a-Al0.77Si0.16Ta0.07O1.65
functional: ML-r²SCAN+rVV10
remark: a learned potential made the glass
mass density (ρ): 3.5 g/cm^3

Sc3PaV2Mo3O20 [#2], point defect O_{i}
functional: ML-r²SCAN with HSE06 band edges
remark: further charges may be stable
(0/+) thermodynamic transition level above the valence band edge: 0.9 eV

Fe7Al6 [R-3m], neutral Fe vacancy, Fe-rich
functional: ML-r2SCAN
defect formation enthalpy ΔH_f: 1.2 eV

Nd3Au3Sb4 [I-43d]
functional: ML-r2SCAN
r2SCAN-calculated ε_inf: 23

Ca2Hf3O8 (001) [#12], from the bulk band edges
functional: ML-HSE06
VBM depth below vacuum: 7.3 eV

tin/zinc sulfide interface, coherently strained to (001)-oriented GaSb
functional: ML-HSE06 + spin-orbit coupling
remark: this method failed a lab check
ΔE_c (ZnS relative to Sn): 0.0 eV

Zn3Ta2O8 (010) [#15]
functional: ML-r2SCAN
VBM depth below vacuum: 7.3 eV

Co2CuAl4 [#166], neutral point defect Va_{Al}, Al-rich conditions
functional: ML-r2SCAN
defect formation enthalpy ΔH_f: 2.6 eV

nickel disilicide/4H-SiC(000-1) metal-semiconductor junction
functional: ML-r²SCAN with HSE06 band edges
remark: this method failed a lab check
φ_Bn: 1.3 eV

C4H5AgN4S2 (101) [#2]
functional: ML-r²SCAN+rVV10
specific surface energy: 0.2 J/m²

single-layer MoSSe (S side down)/Nb2CS2
functional: ML-r²SCAN+rVV10 with HSE06 band edges
remark: this method failed a lab check
φ_Bn: 1.2 eV

Sc3Ta2NbC6 [#123]
functional: ML-PBEsol
estimated electronic band gap: 0.0 eV

a-Ge22Hf36Si42
functional: ML-r²SCAN+rVV10
remark: a learned potential made the glass
Young's modulus E: 118 GPa

Ti8CuSn2 (001) [#12]
functional: ML-r2SCAN
specific surface energy: 1.6 J/m²

CrTi14ZrO32 [#1]
functional: ML-r2SCAN
bulk elastic modulus: 202 GPa

Ba2Ti11O24 [#14]
functional: ML-r2SCAN
CBM effective mass: 6 mₑ